Rough figures, taken from calculations and perturbed at random

formula & system & functional & binding energy of the 0 complex [eV] \\
\hline
wurtzite GaN & Sn_Ga-V_N complex & approximate HSE06 & 1.41 \\